Values estimated by a neural network (not calculations).

* Zn3In3Ga3Te6S4O2 (space group P1): ML-r²SCAN and r²SCAN+rVV10 static dielectric constant κ 11.6
* Ba₃Al₂Si₂Tc₄O₂₄ (space group I4/mcm): ML-r²SCAN and PBEsol static dielectric constant κ 8.2
* ScPSe₃ (space group R3m): ML-r²SCAN and r²SCAN+rVV10 static dielectric constant κ 22.5
* Cs2Al2As2O7 (space group I4/m): ML-r²SCAN static dielectric constant κ 6.7
* CsTa₄Cu₅Au₆Se₁₆ (space group P-1): ML-r²SCAN and r²SCAN+rVV10 static dielectric constant κ 8.8
* potassium trimolybdate (space group C2/c): ML-r²SCAN static dielectric constant κ 8.1
* CZGS (space group I-4): ML-r²SCAN+rVV10 and PBEsol static dielectric constant κ 11.3
* Li8Nb2Se9 (space group P-1): ML-r²SCAN static dielectric constant κ 11.7
* Sr8O7(O2) (space group C2/c): ML-r²SCAN static dielectric constant κ 16.2
* AgAlSi₂Se₆ (space group R3): ML-r²SCAN static dielectric constant κ 10.0
* BaMg3GeN4 (space group Cm): ML-r²SCAN static dielectric constant κ 16.3
* Zn(HSO4)2 (space group P21/c): ML-r²SCAN static dielectric constant κ 5.98